Estimates, from a fitted model

For each compound: ML-estimated volume per atom [Å³]; ML-estimated formation enthalpy [eV/atom]
NpP2H2BrS8: 23.1 -0.61
Ga6Mn6USr3O27: 13.30 -2.4
Immm U3Li4Ge4: 19.12 -0.50
ThH4Tl4O10: 12.41 -1.3
UPS5: 25.3 -0.9
UCsHS2O8: 16.30 -2.1
AcBr2.94Cl0.06: 33.1 -2.5
Pnma Ti2U3O10: 12.59 -3.5